{"compound": "MgMn2Pd3", "space_group": "C2/m", "method": "ML-r²SCAN", "atomization energy per atom with SOC [eV per atom]": 3.99}
{"compound": "monoclinic NaAsSe2", "space_group": "Cc", "method": "ML-r2SCAN+rVV10 shifted to the HSE06 gap", "zero-frequency electronic refractive index": 2.68}